Estimates, from a fitted model

# ML-estimated melting point [K]
Cl6K3La 939
Al2H9Ho 810
Gd6PRu2 1339
F4H3Na 335
Ba3F21Rb3S2 638
SbSe3Tl3 624
BN3 596
GdS0.9797Te0.0303O0.015 2521
Ru4S12Tb 1394
Br3N 249
R-3c BInS3 1094
H9MoNaO3S4 541
OBr 270
EuMg2O6V 1731
Co2S11 603
SrHo2NiO5 2310
Rh3SSb2Se 1286
Cr3.71Pt0.29 1878
Mn0.97Co2.03In2S2 1055
Hg2Tm 1336
P-1 Ga3Na7Se8 981
Si3Ta7 2851
AsHg3I3 509
CdCl8K2W 707